Learned estimates of DFT results for known or invented materials (not calculations).

* MgHg2Se3 [Imm2, orthorhombic], point defect Ce_Hg: ML-HSE (remark: further charges may be stable) transition level above valence band (+1/0) 0.96 eV
* Y2SiO4(CO3) [P-1, triclinic], (0 1 0) surface: ML-r²SCAN surface energy 0.89 J/m2
* TiSi2 (111) (Fddd) on CaO (100) (Fm-3m): ML-r2SCAN+rVV10 (remark: this method failed a lab check) work of separation 0.82 J/m²
* Ga2Se3 [P321], (10-11) surface: ML-r2SCAN+rVV10 ionization potential 5.97 eV
* Cs3VO4 [Pnma, orthorhombic]: ML-HSE06, on the structure from r2SCAN electronic permittivity in HSE06 2.82
* glassy ReMoNa (atomic ratio Re:Mo:Na = 69:20:11): ML-r²SCAN (remark: a learned potential made the glass) density 14.51 g/cm³
* Co5Al4B [P4/mmm]: ML-r²SCAN (remark: without LO-TO splitting) highest zone-center phonon 576 cm-1
* Pt3Sn (111) on an Al-terminated Nb2AlC (0001) (211 MAX type) substrate: ML-r2SCAN+rVV10 (remark: this method failed a lab check) work of separation 3.88 J/m²
* Ba6SeS3Br2 [C2/m, monoclinic]: ML-r2SCAN+rVV10 plasma frequency 3.25 eV
* Ni7H7I2NO2S [P-1, triclinic]: ML-r2SCAN+rVV10 hole mass 2.91 m_e
* Cu (110) (Fm-3m) on Cu2CdSiS4 (110) (Pmn21): ML-r2SCAN+rVV10 (remark: this method failed a lab check) work of separation 1.27 J/m²
* Mg6Ga2O9 [R-3m, rhombohedral], (10-11) surface, from the bulk band edges: ML-HSE ionization potential 6.44 eV